amorphous Zn₃₂Ga₁₄.₄O₅₃.₆ was studied in ML-r²SCAN+rVV10 (remark: a learned potential made the glass), where its density equals 5.36 g/cm³.

Within ML-r²SCAN, quasi-harmonic to first order, YO2 (I41/a) is found to have a mean linear thermal expansion at 300 K by r2SCAN of 7.0 10⁻⁶/K.

the VIr/AlAs(110) contact was studied in ML-r²SCAN with HSE06 band edges (remark: this method failed a lab check), where its electron barrier equals 0.79 eV.

SbI₃ (2L) was studied in ML-r²SCAN+rVV10 (remark: this method failed a lab check), where its work of separation equals 0.192 J/m².

Pna21 MgSiN2(100) on I4/mmm BaO2(001) was studied in ML-r²SCAN+rVV10 (remark: this method failed a lab check), where its work of separation equals 1.16 J/m².

amorphous GeAsSe (atomic ratio Ge:As:Se = 9:11:80) was studied in ML-r²SCAN with HSE06's shift (remark: a learned potential made the glass; this method failed a lab check), where its estimated Tauc gap equals 1.62 eV.

Within ML-r²SCAN+rVV10, La₄Tm₃C₃N (Fmm2, orthorhombic) is found to have a shear modulus of 35.3 GPa.

Within ML-DFT (r2SCAN), ScTa2TlTe4 (P-6m2) (remark: without LO-TO splitting) is found to have a highest zone-center phonon of 241 cm⁻¹.